| compound | symmetry | functional | density of states at the Fermi level [per eV per atom] |
|---|---|---|---|
| Ba2NiGa3Sn4 | P4/mmm | ML-r²SCAN | 0.39 |
| La2NiAu3In4 | P-4m2 | ML-r²SCAN | 0.62 |
| W2PtSe2O4 | C2/m | ML-r2SCAN+rVV10 | 0.13 |
| LaHf3Zn2Ge | I-42m | ML-r²SCAN | 0.8 |
| Sr3Zn2Sn2 | I4mm | ML-r²SCAN | 0.38 |
| Th4P3 | Pmma | ML-r²SCAN | 0.68 |
| Y3Cu5 | Cmcm | ML-r²SCAN | 0.62 |
| La3Au2Ge2 | C2/m | ML-r²SCAN | 0.71 |